Rough figures, taken from calculations and perturbed at random.

The short answer is that the approximate DFT-HSE06 metastable (4+/3+) defect level above the top of the valence band for substitutional chlorine on the oxygen site adjacent to an oxygen-site vacancy (Cl_O–V_O) in monoclinic zirconia is 0.09 eV.
Within approximate r2SCAN+rVV10 with HSE06 band edges, the conduction band offset ΔE_c (positive if lower in MoTeSe) for a WSi2N4/MoTeSe heterobilayer comes to 0.73 eV.
The value we adopt for the approximate DFT-r2SCAN metastable (+/0) defect level above the top of the valence band of substitutional silicon on the lanthanum site (Si_La) in hexagonal lanthanum oxide (No. 164) is 4.11 eV.
For substitutional nitrogen on the oxygen site adjacent to an yttrium-site vacancy (N_O–V_Y) in cubic yttrium oxide (remark: N_O–v_Y(-4) may not be converged), approximate DFT-HSE06 gives the (3-/4-) defect level above the top of the valence band as 4.1 eV.
Question: For an interstitial Cl atom at the Si0.5Ge0.5-on-Si(110) interface (0.6×10¹⁴ atoms/cm²) (remark: the alloy is an ordered stand-in), what is the dopant segregation energy (interface minus Si bulk) in approximate DFT-r2SCAN? Answer: about -0.27 eV.
For reference, the approximate DFT-HSE06 segregation energy E_seg from the GaN interior for substitutional S on the N site at the In0.25Ga0.75N/GaN(0001) interface (2.85×10¹⁴ atoms/cm²) is -0.5 eV.
Modelling diffusion of the Li_Mg-V_Mg complex in rock-salt magnesium oxide (No. 225, triply negative) (remark: The guest and the vacancy have formal charges of one sign, so they may repel, and be kept together only by the definition) with approximate DFT-r2SCAN, one finds that the highest transition-state energy among solute hops is 0.77 eV.
According to approximate PBE0, the binding energy of the complex for (N_O–Ta_Hf)^{6+} from N_O^{5+} + Ta_Hf^{+} (> 0 is attractive) for substitutional nitrogen on the oxygen site adjacent to substitutional tantalum on the hafnium site (N_O–Ta_Hf) in monoclinic hafnium oxide (No. 14) (remark: N_O–Ta_Hf(+6) has rearranged away from the named sites; N_O–Ta_Hf(+6) may not be converged; N_O(+5) may not be converged) equals -1.2 eV.
Turning to substitutional boron on the gallium site adjacent to a native gallium interstitial (B_Ga–Ga_i) in hexagonal gallium nitride, the approximate DFT-HSE06 binding energy of the complex for neutral defects (> 0 is attractive) amounts to 3.8 eV.
For Mo alloyed with Mg (T = 450 K), we find the approximate DFT-r2SCAN segregation energy at the most favorable site to be about -0.64 eV.
The migration energy barrier along the [0 0 1] direction obtained with approximate DFT-r2SCAN for sulfur interstitial migration in α-quartz silica (No. 154, doubly negative) is 0.32 eV.
Method: approximate DFT-HSE06; property: binding energy of the complex for Fermi level at the conduction band minimum (> 0 is attractive); structure: substitutional indium on the zinc site adjacent to a selenium-site vacancy (In_Zn–V_Se) in zinc-blende ZnSe; value: 1.92 eV.
The predicted hole Schottky barrier for the Fe(100)/1L WS2 junction (remark: this method failed a lab check: a barrier's change between two contacts, against spectra), using approximate r2SCAN+rVV10 with HSE06 band edges, is about 1.79 eV.
Checked the approximate DFT-r2SCAN binding energy of the complex for (S_O–Ta_Hf)^{3+} from S_O^{2+} + Ta_Hf^{+} (> 0 is attractive) for substitutional sulfur on the oxygen site adjacent to substitutional tantalum on the hafnium site (S_O–Ta_Hf) in monoclinic hafnium oxide (remark: a level of S_O–Ta_Hf may be missing) and got -0.33 eV.
We consider Lu on Hf's site next to S on O's site in monoclinic HfO2 (P21/c) (remark: a level of Lu_Hf–S_O may be missing), for which the approximate DFT-HSE06 binding energy of the complex for neutral defects (> 0 is attractive) is 1.23 eV.
We report the approximate r2SCAN (Ansatz, on a learned potential's structure, mesh ang: 32) segregation energy normalised per defect for a Σ17(410) grain boundary in Cu with S in hole 1 and O for its roomy atom as -0.7 eV.
